| compound | space group | functional | shear modulus [GPa] |
|---|---|---|---|
| tetragonal AlNi2Ti2 | P4_2/mnm | ML-r²SCAN | 69 |
| Al13Cu3Rh15 | Pmn21 | ML-r²SCAN | 100 |
| monoclinic Co2LaSi4Th | Pm | ML-r²SCAN | 69 |
| triclinic Fe3GeH4Li12O32P8 | P-1 | ML-r2SCAN+U | 39.3 |
| TaNb2ZnGa2Si2 | C2/m | ML-r²SCAN | 102 |
| tetragonal Sb2Ti5Tl | I4/mcm | ML-r²SCAN | 63 |
| triclinic B2C9CsNi13Y3 | P1 | ML-r²SCAN | 53 |
| monoclinic AgGa3O10TaV | P2_1/c | ML-r2SCAN+U | 36.5 |
| tetragonal AgHgMo2Nb2Ti2 | P4 | ML-PBEsol | 48.7 |
| hexagonal CuSiTa | P-62m | ML-r²SCAN | 102 |
| Sr2(O2)Br3 | C2/m | ML-r2SCAN+rVV10 | 9.8 |
| tetragonal Fr6PoTe2 | I4/mmm | ML-r2SCAN+rVV10 | 4.64 |